ML estimates for known or invented materials:

| Formula | Symmetry | Functional | Absorption of a small sphere in water (700 to 1350 nm) [μm²/μm³] |
|---|---|---|---|
| Ca₂LaSn₂Zn₂Si₄ | Immm | ML-r2SCAN meta-GGA | 5.49 |
| Y₃Sc₄Rh₂Se₄ | P2/m | ML-r2SCAN meta-GGA | 10.1 |
| LuRu2Ga | Fm-3m | ML-r2SCAN meta-GGA | 5.97 |
| HfTaAlC | P63mc | ML-r2SCAN meta-GGA | 5.83 |
| MgTaNi₁₄ | P4/mmm | ML-r2SCAN meta-GGA | 3.47 |
| YbAg₂Ge₂ | I4/mmm | ML-r2SCAN meta-GGA | 8.05 |
| Na7Y5Mg4Zn14 | P42/mmc | ML-r2SCAN meta-GGA | 4.97 |
| La₂Ga₁₁Ni₆ | Pm3̄ | ML-r2SCAN meta-GGA | 4.59 |
| Ta4Al7Co7Au2 | P4/mbm | ML-r2SCAN meta-GGA | 4.45 |
| Hf₂AlCu | P4/mmm | ML-r2SCAN meta-GGA | 5.01 |
| Y₆CBi₂ | Fm3̄m | ML-r2SCAN+rVV10 | 9.6 |
| La₃ScZr₈ | R3m | ML-r2SCAN meta-GGA | 3.67 |
| Zr4Ru7Ga6 | Im-3m | ML-r2SCAN meta-GGA | 4.29 |
| Ca₉In₄ | I4/m | ML-r2SCAN meta-GGA | 6.57 |
| CaLaPd₅Si₂ | P4/mmm | ML-r2SCAN meta-GGA | 5.47 |
| Hf₄GeAg | P4/mcc | ML-r2SCAN meta-GGA | 5.76 |